ML-HSE06 predicts that Cu2RuO4 (I41/amd) has a formation energy of -0.7 eV per atom.
ML-r²SCAN+rVV10 with HSE06 band edges gives Ta(Ge) in tetragonal MgZnGe2As4 (I-4) (remark: further charges may be stable) a transition level above valence band (+1/0) of 0.7 eV.
ML-r2SCAN predicts that hexagonal YAuSn (P63mc) (remark: without LO-TO splitting) has a highest zone-center phonon of 174 cm⁻¹.
ML-HSE06 with spin–orbit coupling predicts that the junction between Sn0.09375Si0.90625 and Sn0.0625Si0.9375 (substrate: Si(001)) (remark: this method failed a lab check) has an electron barrier from the first layer into the second of 0.0 eV.
ML-r2SCAN predicts that AlSr on amorphous HfO2 (remark: a learned potential made the glass; this method failed a lab check) has an effective work function of 3.2 eV.
ML-r2SCAN predicts that bromine in rhodium at 900 K has a free energy of segregation to grain boundaries of -1.3 eV.
ML-r2SCAN predicts that Ti3Ta/a-Al2O3 (remark: a learned potential made the glass) has a unrelaxed work of separation of 4.0 J/m².
ML-r2SCAN gives orthorhombic La2Mg4IrNi (Amm2) a shear modulus of 26 GPa.
ML-r2SCAN gives orthorhombic V2Pd3Ti (Cmmm) a bulk modulus of 161 GPa.
ML-r²SCAN with hybrid band edges gives amorphous Si0.7La0.3O1.85 on InGaSb2 (remark: a learned potential made the glass; this method failed a lab check) an electron barrier of 4.0 eV.
ML-r²SCAN+rVV10 gives V(H)^× in tetragonal Y2Nd2H (P4/mmm) (H-rich chemical potentials) a formation energy of 1.4 eV.
ML-r²SCAN+rVV10 with HSE06 band edges predicts that R-3c PrAlO3(01-12) on F-43m InP(111)B, fit 2 (remark: 4f levels left out) has a valence offset (film less substrate) of -1.9 eV.